A fitted model's guesses for materials that may not exist:

ML-r2SCAN meta-GGA run on Ag3 Mn1 Pd4(1 1 6) surface (I4/mmm, tetragonal) finished: workfunction = 4.60 eV
ML-r2SCAN meta-GGA run on Ag1 Au1 N1 Sr4(1 3 1) surface (Cmcm, orthorhombic) finished: specific surface energy = 0.52 J m-2